Machine-learning estimates, not calculations

| Formula | System | Functional | Result |
|---|---|---|---|
| silicon-I | fluorine interstitial defect adjacent to a beryllium interstitial defect | surrogate HSE06 | binding energy (positive if they attract) (between neutral defects) 1.23 eV |
| B1 magnesium oxide | indium-on-magnesium substitution adjacent to a carbon-on-magnesium substitution | ML-estimated HSE06 | binding energy (positive if they attract) (C_Mg(-2) + In_Mg(+1) → C_Mg–In_Mg(-1)) 1.6 eV |